Learned estimates of DFT results for known or invented materials (not first-principles results).

At the ML-r2SCAN+rVV10 level, Cl2F2Se in P-1 shows an E_form of -1.2 eV atom⁻¹. At the ML-HSE06 with spin-orbit coupling where it matters, averaged at 300 K, over all directions level, Al3In8GaN12 in Pna21 shows an average hole effective mass (HSE06) of 1.5 m_e. According to ML-r2SCAN+rVV10 with HSE06 band edges, Fm-3m ThP(100) on F-43m BN(110), fit 2 (remark: this method failed a lab check) has a Schottky barrier height for electrons of 2.0 eV. According to ML-r2SCAN with HSE06 band edges, the Cl_S defect in RuS2 in Pa-3 (in the growth that favours it most) (remark: further charges may be stable) has a defect formation energy at mid-gap of 0.8 eV. According to ML-r2SCAN+rVV10 with HSE06 band edges, C2/c Cu6Sn5(100) on P-6m2 GaSe(0001) (remark: this method failed a lab check) has a Schottky barrier height for electrons of 0.4 eV. According to ML-r²SCAN, a dilute Ag dopant in fcc Zn has a solution energy relative to the elemental solute of 0.2 eV. At the ML-r2SCAN with HSE06 band edges level, TiAl3 on an InAlP2(001) substrate (remark: this method failed a lab check) shows a Schottky barrier height for electrons of 0.9 eV. According to ML-r2SCAN+D3, glassy Ge41Te27Se26S6 (at.%) (remark: a learned potential made the glass) has a formation energy E_f of -0.1 eV atom⁻¹. According to ML-r2SCAN+rVV10, Hf2Ni4P3 in P-3m1 has a predicted band gap Eg of 0.0 eV. At the ML-r2SCAN+rVV10 level, amorphous Ag6Ga6Hf88 (remark: a learned potential made the glass) shows a mass per unit volume of 13.2 g/cm³. At the ML-r2SCAN+U+rVV10 level, Br3ClMo in P-1 shows an effective mass of electrons of 4 m_e. At the ML model of a dielectric-dependent hybrid+SOC level, the PbTiO3/NaTaxSb1−xO3 (x = 0.25) interface, pseudomorphic on BiAl0.75Ga0.25O3(001) (remark: this method failed a lab check) shows a valence band offset (first layer relative to the second layer) of 2.2 eV. According to ML-r²SCAN, BiMgO6Sc2 in R3 has an E_form of -2.8 eV atom⁻¹. According to ML-PBEsol, ClFeC in P42/mmc has a shear modulus of elasticity of 30 GPa. At the ML-r2SCAN+rVV10 level, glassy Ca0.62Mg0.38O0.703N0.198 (remark: a learned potential made the glass) shows a ΔEf of -2.3 eV atom⁻¹. At the ML-r²SCAN level, La5GaB2O12 in C2 shows a predicted band gap Eg of 4.5 eV.